Values estimated by a neural network (not first-principles results).

ML-r²SCAN+U+rVV10 gives CuBe4AlO6 [R-3m] an estimated band gap of 3.48 eV.